Estimates for ideal, clean interfaces

We ran surrogate r²SCAN+rVV10 on the Ni2Si(100)/YPt2(110) interface and found that its ideal work of separation is 3.37 J m-2.
We ran surrogate r²SCAN+rVV10 on Ce(001) on a MgWO4(010) substrate (remark: this method failed a lab check: a work of adhesion's change between two substrates) and found that its ideal work of separation is 1.97 J m-2.
When the BaNb4O6(100)/TiAl3(001) interface is calculated with surrogate r²SCAN+rVV10, the ideal work of separation is 2.96 J m-2.
When the Ac(110)/LaOF(001) interface is calculated with surrogate r²SCAN+rVV10 (remark: this method failed a lab check: work of separation), the ideal work of separation is 0.91 J m-2.
When the SrBi2O4(100)/cubic CdSe(110) interface is calculated with surrogate r²SCAN+rVV10, the ideal work of separation is 0.43 J m-2.
When I4/mmm NbGa3(101) on P-3m1 Sb2Te(0001) is calculated with surrogate r²SCAN+rVV10, the ideal work of separation is 1.09 J m-2.
We ran surrogate r²SCAN+rVV10 on Fd-3m Ti2C(100) on Im-3m Fe(100) and found that its ideal work of separation is 3.61 J m-2.
When P6/mmm CoSn(0001) on R-3m Sb(0001) is calculated with surrogate r²SCAN+rVV10, the ideal work of separation is 1.28 J m-2.
When the BeSe(110)/ScTaO4(110) interface is calculated with surrogate r²SCAN+rVV10, the ideal work of separation is 1.36 J m-2.
When the Pt(110)/TaIr3(110) interface is calculated with surrogate r²SCAN+rVV10, the ideal work of separation is 6.9 J m-2.
When the SrSb2O6(10-11)/cubic HfO2(110) interface is calculated with surrogate r²SCAN+rVV10, the ideal work of separation is 2.01 J m-2.
We ran surrogate r²SCAN+rVV10 on the SnSe(010) (Cmcm)/RbHoSe2(10-11) interface and found that its ideal work of separation is 0.34 J m-2.